Estimates for ideal, clean interfaces

P4/mmm CoPt(100) on Pm-3n V3Si(100) / estimated r2SCAN+rVV10 / work of interfacial separation: 4.53 J/m²
P4/mmm NbRu(110) on Fm-3m TiC(100) / estimated r2SCAN+rVV10 / work of interfacial separation: 3.81 J/m²
Fd-3m SrPd2(111) on R-3m Cs2O(0001) / estimated r2SCAN+rVV10 (remark: this method failed a lab check: work of separation) / work of interfacial separation: 0.34 J/m²
AlTi<sub>4</sub>N<sub>3</sub> (0001) on top of Ti<sub>3</sub>Al (20-21) / estimated r2SCAN+rVV10 / work of interfacial separation: 4.56 J/m²
Fm-3m Pb(111) on Imma Zn2SnO4(010) [spinel (110)] / estimated r2SCAN+rVV10 (remark: this method failed a lab check: work of separation) / work of interfacial separation: 1.5 J/m²
Fm-3m ZrO2(111) on I4/mmm OsAl2(001) / estimated r2SCAN+rVV10 / work of interfacial separation: 1.87 J/m²
CsF (100) on top of SiC (110) [F-43m] / estimated r2SCAN+rVV10 / work of interfacial separation: 0.82 J/m²
GaGeTe (0001) on top of MgI<sub>2</sub> (0001) / estimated r2SCAN+rVV10 / work of interfacial separation: 0.22 J/m²
Cmc21 MoP2(010) on Cmcm CrB(111) / estimated r2SCAN+rVV10 / work of interfacial separation: 2.3 J/m²
TiGe<sub>2</sub> (010) on top of NiSb (0001) / estimated r2SCAN+rVV10 / work of interfacial separation: 2.7 J/m²
ScSe (100) on top of Tm<sub>2</sub>O<sub>2</sub>S (0001) / estimated r2SCAN+rVV10 (remark: this method failed a lab check: work of separation) / work of interfacial separation: 1.55 J/m²
P6/mmm ThNi2(10-10) on Fm-3m LaMg3(110) / estimated r2SCAN+rVV10 / work of interfacial separation: 3.14 J/m²
Cu<sub>2</sub>SnTe<sub>3</sub> (010) on top of Mo<sub>5</sub>Si<sub>3</sub> (101) / estimated r2SCAN+rVV10 / work of interfacial separation: 2.13 J/m²
P63/mmc WB2(0001) on Pm-3m TbZn(111) / estimated r2SCAN+rVV10 / work of interfacial separation: 3.87 J/m²
ZrTe<sub>3</sub> (001) on top of SnF<sub>4</sub> (001) / estimated r2SCAN+rVV10 (remark: this method failed a lab check: work of separation) / work of interfacial separation: 0.24 J/m²
P21 Te2O5(100) on I4/mmm Sr2TiO4(001) / estimated r2SCAN+rVV10 / work of interfacial separation: 0.95 J/m²
I-4 Ti3Ge(110) on R-3 BaSnF6(10-10) / estimated r2SCAN+rVV10 (remark: this method failed a lab check: work of separation) / work of interfacial separation: 1.92 J/m²
Cu<sub>2</sub>HgGeS<sub>4</sub> (103) on top of tetragonal BaTiO<sub>3</sub> (110) / estimated r2SCAN+rVV10 / work of interfacial separation: 0.7 J/m²
Ce (111)/NaF (001) (rock salt type) stack / estimated r2SCAN+rVV10 (remark: this method failed a lab check: a work of adhesion's change between two substrates) / work of separation (WoS): 0.48 J/m²
Os (0001)/Sn-ended CaSnO<sub>3</sub> (010) (orthorhombic perovskite type) stack / estimated r2SCAN+rVV10 (remark: this method failed a lab check: a work of adhesion's change between two substrates) / work of separation (WoS): 2.17 J/m²
Sn (110) on top of Ta<sub>2</sub>C (10-10) / estimated r2SCAN+rVV10 / work of interfacial separation: 3.26 J/m²
YB<sub>12</sub> (100) on top of body-centered cubic W (111) / estimated r2SCAN+rVV10 / work of interfacial separation: 5.07 J/m²
RuIn<sub>3</sub> (101) on top of cubic ZrO<sub>2</sub> (110) / estimated r2SCAN+rVV10 / work of interfacial separation: 0.93 J/m²
Nb<sub>3</sub>Au (111) on top of Ru<sub>7</sub>B<sub>3</sub> (0001) / estimated r2SCAN+rVV10 / work of interfacial separation: 5.62 J/m²
Im-3m Ta(111) on P6/mmm TaB2(0001) / estimated r2SCAN+rVV10 / work of interfacial separation: 5.82 J/m²
Pb (111) on top of TbN (100) / estimated r2SCAN+rVV10 (remark: this method failed a lab check: work of separation) / work of interfacial separation: 0.85 J/m²
tetragonal Na₄OI₂(001) grown on rhombohedral BaSnF₆(101̄0) / estimated r2SCAN+rVV10 / work of interfacial separation: 0.22 J/m²
P4/mmm MnPt(001) on Fm-3m YSe(100) / estimated r2SCAN+rVV10 / work of interfacial separation: 2.46 J/m²
V<sub>2</sub>GaC (0001) on top of MoC (10-11) / estimated r2SCAN+rVV10 / work of interfacial separation: 4.89 J/m²
Sr<sub>2</sub>Nb<sub>2</sub>O<sub>7</sub> (010) on top of ZnAl<sub>2</sub>S<sub>4</sub> (110) / estimated r2SCAN+rVV10 / work of interfacial separation: 0.7 J/m²
P4/nmm AcOBr(001) on Pnma Ca2Sn(100) / estimated r2SCAN+rVV10 / work of interfacial separation: 0.22 J/m²
YZn (110) on top of YNiSb (110) / estimated r2SCAN+rVV10 (remark: this method failed a lab check: work of separation) / work of interfacial separation: 2.23 J/m²